Output of a DFT surrogate for possibly hypothetical materials (not first-principles results).

amorphous Mg64La27Si9 oxide
functional: ML-r²SCAN+rVV10
remark: a learned potential made the glass
Young's modulus: 101 GPa